Predictions of a model fitted to DFT for real and hypothetical materials.

Y2Au8Ga [P-31m] | ML-DFT (r2SCAN) | reflectance (550 nm) 65 %
orthorhombic MgWNb [Cmme] | ML-DFT (r2SCAN) | reflectance (550 nm) 61 %
cubic ZrAu2Ga [Fm-3m] | ML-DFT (r2SCAN) | reflectance (550 nm) 56 %
orthorhombic Mg5ZrAu6 [Immm] | ML-DFT (r2SCAN) | reflectance (550 nm) 75 %
La2Cu3Ag4Pt6Au3 [P-3m1] | ML-DFT (r2SCAN) | reflectance (550 nm) 55 %
rhombohedral Sr5Pt19 [R-3m] | ML-DFT (r2SCAN) | reflectance (550 nm) 62 %
Sc3TiP4 [Cmmm] | ML-DFT (r2SCAN) | reflectance (550 nm) 42 %
orthorhombic Pd3NiCu2 [Cmmm] | ML-DFT (r2SCAN) | reflectance (550 nm) 65 %